These notes report only estimates from a machine-learned model of what the named methods would give, not calculations or measurements. Some random noise has been added.

The ML-predicted HSE result for the binding energy (separated minus paired, all defects neutral) of iron at a site normally held by W and sodium substituting for W in adjacent positions in the monolayer WS2 lattice is about 0.65 eV.
Result for an Au atom occupying an Al lattice site adjacent to an As vacancy defect in aluminum arsenide, ML-predicted HSE level, binding energy (> 0 is attractive) for neutral defects: about 3.4 eV.
ML-predicted HSE predicts the binding energy (positive if they attract) (between neutral defects) for a copper–molybdenum defect pair (Cu(Al)–Mo(Al)) in zinc-blende aluminum arsenide (F-43m) to be 0.16 eV.
Based on ML-predicted HSE, the binding energy for neutral pair from neutral constituents (energy released on pairing) for the Ta-Na pair (Taᵢ–Naᵢ) in 3C-silicon carbide is estimated at 1.8 eV.
Going by ML-predicted HSE, the pair binding energy (energy of the isolated neutral defects minus that of the neutral pair) for the tungsten adatom and palladium substituting for W in adjacent positions in the monolayer WS2 lattice should be 5.19 eV.
This section concerns Te on O's site next to interstitial Ag in Cu2O (Pn-3m), whose E_bind for neutral pair from neutral constituents (positive = bound) in ML-predicted HSE is about 0.5 eV.
